Estimated by a model fitted to DFT

MgB-terminated aluminium diboride-structured MgB2(10−14) with a Hf(0001) overlayer / surrogate r2SCAN+rVV10 (remark: this method has passed no lab check, and failed one on pairs that react) / work of separation 3.66 J/m²